# Predictions of a model fitted to DFT

amorphous Ta43Si42Ir15 oxide | ML-DFT (r2SCAN) (remark: a learned potential made the glass) | energy of formation per atom: -2.76 eV per atom
Nd₈Sc₄Al₂GaSb₃C₆ (P1) | ML-hybrid DFT (HSE06) (remark: 4f levels left out) | estimated band gap: 0.00 eV